Machine-learning estimates, not calculations

| Formula | Symmetry | System | Functional | Energy lowering upon pairing, Li_Ga(-2) + N_i(+1) → Li_Ga–N_i(-1) [eV] |
|---|---|---|---|---|
| wurtzite GaN | P63mc | complex of a Li atom occupying a Ga site and a N atom at an interstitial site | ML-predicted HSE06 | 2.26 |